Estimated by a model fitted to DFT

## film of Pm3̄m YZn (100) on Pbcm CaNb₂O₄ (010)
estimated r2SCAN+rVV10 results
remark: this method failed a lab check: work of separation
work of separation (WoS): 1.17 J m-2

## film of P4₂/mnm MgSb₂O₆ (100) on F4̄3m CdTe (100)
estimated r2SCAN+rVV10 results
work of separation (WoS): 0.54 J m-2

## Pnma TiSi(210) on P42/mnm TaO2(100)
estimated r2SCAN+rVV10 results
work of separation (WoS): 1.56 J m-2

## film of P4̄2₁m BaS₃ (100) on R3̄m BaTiF₆ (112̄0)
estimated r2SCAN+rVV10 results
work of separation (WoS): 0.35 J m-2

## film of Pnma Ni₂Ge (100) on P6/mmm YGa₂ (101̄1)
estimated r2SCAN+rVV10 results
work of separation (WoS): 2.6 J m-2

## Be (0001)/W-terminated W₂B (001) (CuAl2 type) interface
estimated r2SCAN+rVV10 results
remark: this method has passed no lab check, and failed one on pairs that react
interfacial cleavage energy: 4.82 J m-2

## film of Pm3̄m TmMg (100) on Fd3̄m HfW₂ (110)
estimated r2SCAN+rVV10 results
work of separation (WoS): 3.69 J m-2

## film of Cmce Bi₂TeO₆ (110) on I4̄2m Cu₂CdSnS₄ (001)
estimated r2SCAN+rVV10 results
work of separation (WoS): 0.7 J m-2

## R-3m Sb(0001) on Pnma Cr3C(010)
estimated r2SCAN+rVV10 results
work of separation (WoS): 2.96 J m-2

## Pnma Sr3SiO(010) on P41212 SiO2(100)
estimated r2SCAN+rVV10 results
work of separation (WoS): 2.42 J m-2

## I4/mcm Nb5Si3(101) on Pnnm CuSe2(010)
estimated r2SCAN+rVV10 results
work of separation (WoS): 3.42 J m-2

## film of P3̄m1 Ta₂C (0001) on P4₂/mnm TiO₂ (101)
estimated r2SCAN+rVV10 results
remark: this method failed a lab check: work of separation
work of separation (WoS): 3.17 J m-2

## Pt(001) on PbWO4(101) (scheelite structure)
estimated r2SCAN+rVV10 results
remark: this method failed a lab check: a work of adhesion's change between two substrates
interfacial cleavage energy: 0.85 J m-2

## film of Immm Ti₃B₄ (001) on Fd3̄m Si (110)
estimated r2SCAN+rVV10 results
remark: this method failed a lab check: work of separation
work of separation (WoS): 3.26 J m-2

## P-43m Cu3TaSe4(100) on P4/n SrBr2(001)
estimated r2SCAN+rVV10 results
work of separation (WoS): 0.42 J m-2

## film of Im3̄m W (100) on R3̄m Sb₂Te₃ (0001)
estimated r2SCAN+rVV10 results
remark: this method failed a lab check: work of separation
work of separation (WoS): 2.73 J m-2